Estimates for ideal, clean interfaces

According to ML-estimated r2SCAN+rVV10, Pm-3m ScPt(111)/Fm-3m Li2O(111) (remark: this method failed a lab check: work of separation) has a W_sep of 1.14 J/m2.